These calculated values have been blurred a little, so none is exact.

The entry for Bi in place of As or P at the interface of In0.5Al0.5As on InP(001) (1.43×10¹⁴ per cm²) records the approximate hybrid DFT (HSE06) energy relative to the main interface site (in place of As, in the interior of In0.5Al0.5As) as about 0.2 eV.
Result for substitutional As on the Si site at the GaP/Si(001) interface (0.84×10¹⁴ cm⁻²), approximate DFT (r2SCAN) level, segregation energy (from the interior of Si): -0.1 eV.
With the approximate DFT (r2SCAN) functional, the segregation energy (from the interior of Si) for substitutional Zn on the Si site at the GaP/Si(001) interface (1.69×10¹⁴ cm⁻²) works out to about -0.9 eV.
System: a-HfO$_{2}$ with a Co$_{3}$Fe overlayer (remark: a learned potential made the glass); functional: approximate DFT (r2SCAN); unrelaxed work of separation: 1.8 J/m².
Approximate DFT (r2SCAN) predicts the upper bound on the migration barrier (in all three dimensions) for migration of the Sc$_{\mathrm{Zn}}$–Va$_{\mathrm{Zn}}$ pair in wurtzite zinc oxide (q = -1) to be about 1.6 eV.
The approximate hybrid DFT (HSE06) value of the energy relative to the main interface site (as an interstitial, in the interior of Si) for interfacial O_i in Si$_{0.75}$Ge$_{0.25}$/Si(001) (1.69×10¹⁴ cm⁻²) (remark: the alloy is an ordered stand-in; a nearly equal site gives another shift) is about 0.08 eV.
Note on a Ti–vacancy defect pair (Ti$_{\mathrm{Hf}}$–Va$_{\mathrm{Hf}}$) in ferroelectric orthorhombic hafnia (remark: the host may rearrange around Ti_Hf–v_Hf(0); Ti_Hf–v_Hf can rearrange into a lower defect): metastable transition level above valence band (+1/0) with approximate hybrid DFT (HSE06) is 0.00 eV.
As for Ga migration by the interstitial mechanism in InP (F-43m, zinc-blende, charge +1), the migration barrier (in all three dimensions) with approximate hybrid DFT (HSE06) comes out at 1.1 eV.
The approximate dielectric-dependent hybrid + spin-orbit coupling result for the electron barrier from the first layer into the second of the junction between β-Al$_{0.25}$In$_{0.25}$Ga$_{1.5}$O$_{3}$ and β-(Al$_{0.125}$Ga$_{0.875}$)$_{2}$O$_{3}$, pseudomorphic on β-Ga$_{2}$O$_{3}$(010) is about 0.2 eV.
Modelling ML InSe contacted by Tl(10$\bar{1}$0) (remark: this method failed a lab check: a barrier's change between two contacts, against spectra) with approximate r2SCAN+rVV10 with HSE06 band edges, one finds that the electron barrier is about 0.35 eV.
Approximate DFT (r2SCAN) | S on C's site next to Si on C's site in C (Fd-3m) | lowest energy found relative to the nearest pair (charge +2, 2.95 Å apart) | about -0.62 eV
Within the approximate r2SCAN+rVV10 with HSE06 band edges approximation, the electron barrier for TaB$_{2}$(10$\bar{1}$1) on Ca$_{2}$Si(001) (remark: this method failed a lab check: a barrier's change between two metals on one substrate) takes the value about 0.36 eV.
With approximate r2SCAN+rVV10, the unrelaxed work of separation for ML TiS$_{3}$ contacted by RuAl(110) (remark: the sheet didn't stay whole) is about 2.87 J/m².
